A fitted model's guesses for possibly hypothetical materials.

ML-r²SCAN+rVV10 with HSE06 band edges gives a film of NaMgF₃ (001) (Pnma) on NaTaO₃ (11-20) (R3c) a valence-band edge of NaMgF₃ above that of NaTaO₃ of -2.63 eV. ML-r2SCAN predicts that ScTiRu₂ (P3m1, #156) has a bulk elastic modulus of 182 GPa. ML-r²SCAN+rVV10 predicts that a-Nb₀.₇₂Mg₀.₂₈O₂.₀₈ (remark: a learned potential made the glass) has a material density of 4.32 g/cc. ML-HSE06 gives La₂Sc₄C₂N₇F₅ (P-1, #2) an estimated band gap of 3.40 eV. an ML model of the study of a defect (r²SCAN, against HSE06's band edges, with one trapped carrier's self-interaction removed) gives H in an interstitial position (Hᵢ) in Mg₂AsN₃ (Cmc2₁, #36) (remark: further charges may be stable) a ΔHf of the defect at EF = E_VBM + Eg/2 in its most favorable growth limit of 1.24 eV. ML-HSE06 + SOC gives the InₓGa₁₋ₓP (x = 0.25)/GaP heterojunction, pseudomorphic on Al₀.₉₃₇₅Ga₀.₀₆₂₅As(001) (remark: this method failed a lab check) a valence-band edge of In₀.₂₅Ga₀.₇₅P above that of GaP of -0.10 eV. ML-r²SCAN+rVV10 gives ZrGeO₄ (112) (I4₁/a) on GaPO₄ (0001) (P3₁21) (remark: this method failed a lab check) a work of separation W_sep of 2.06 J/m². ML-r2SCAN predicts that a-Ge₀.₅₁Te₀.₂₈Se₀.₂₁ (remark: a learned potential made the glass) has a total dielectric constant (electronic + ionic) of 27.3. ML-r2SCAN predicts that Mo₀.₆₉Ba₀.₃₁ metallic glass (remark: a learned potential made the glass) has a material density of 6.56 g/cc. ML-r2SCAN predicts that V₃Zn₅Pt₁₅W₂ (P6₃/mmc, #194) has a bulk elastic modulus of 231 GPa. ML-r2SCAN gives MnPd₂Al₄ (Immm, #71) a bulk elastic modulus of 127 GPa. ML-r²SCAN+rVV10 predicts that a-Se₀.₆₄Te₀.₂₄As₀.₁₂ (remark: a learned potential made the glass) has an energy of formation of 0.08 eV/atom. ML-r²SCAN+rVV10 predicts that P4/nmm ZrS(001) on Fddd RuAl2(001), fit 2 (remark: this method failed a lab check) has a work of separation W_sep of 1.44 J/m². ML-r²SCAN+rVV10 with HSE06 band edges gives the PrH₂ (111) (Fm-3m)/La₂O₂S (0001) (P-3m1) interface (remark: this method failed a lab check; 4f levels left out) an electron Schottky barrier of 0.67 eV. ML-r²SCAN+rVV10 predicts that ZrS₂ (0001) (P-3m1) on MgO (100) (Fm-3m) (remark: this method failed a lab check) has a work of separation W_sep of 0.38 J/m². an ML model of a dielectric-dependent hybrid + SOC predicts that the β-Ga₂O₃/β-(AlₓGa₁₋ₓ)₂O₃ (x = 0.125) heterojunction, pseudomorphic on β-Al₁.₅In₀.₂₅Ga₀.₂₅O₃(001) (remark: this method failed a lab check) has a valence-band edge of β-Ga₂O₃ above that of β-Al₀.₂₅Ga₁.₇₅O₃ of 0.00 eV. ML-HSE06 + SOC predicts that the GaAs₁₋ₓSbₓ (x = 0.8125)/Al₀.₀₆₂₅Ga₀.₉₃₇₅As₀.₀₆₂₅Sb₀.₉₃₇₅ heterojunction, pseudomorphic on InP(001) (remark: this method failed a lab check) has a conduction-band edge of Al₀.₀₆₂₅Ga₀.₉₃₇₅As₀.₀₆₂₅Sb₀.₉₃₇₅ above that of GaAs₀.₁₈₇₅Sb₀.₈₁₂₅ of 0.15 eV. ML-r2SCAN gives amorphous SiO₂/HfO₂ with a mixed-oxide dipole layer (75% Sn, 25% Gd) (remark: a learned potential made the glass; this method failed a lab check; the HfO2 is largely crystalline) a threshold voltage shift of -0.120 V. ML-r2SCAN predicts that La2CaSi6 (Pmmn) has a bulk elastic modulus of 70 GPa. an ML model of the study of a defect (r²SCAN, against HSE06's band edges) gives a vacant Li site (VLi) in LiAlO₂ (R-3m, #166) (remark: further charges may be stable) a ΔHf of the defect at EF = E_VBM + Eg/2 in its most favorable growth limit of -1.04 eV. ML-HSE06 gives Li8La2Te8Mo2O7 (P21/c) a high-frequency relative permittivity of 7.20. ML-r²SCAN+rVV10 predicts that Ge₄As₂Te₇ (0001) (R-3m) on NiSi₃P₄ (102) (I-42m) (remark: this method failed a lab check) has a work of separation W_sep of 0.47 J/m². ML-r2SCAN predicts that ordered Rb₀.₂₅Li₀.₇₅I (Cmcm, #63) has a bulk elastic modulus of 13.9 GPa. ML-r2SCAN predicts that ZrTe2O8 (C2/c) has a bulk elastic modulus of 121 GPa.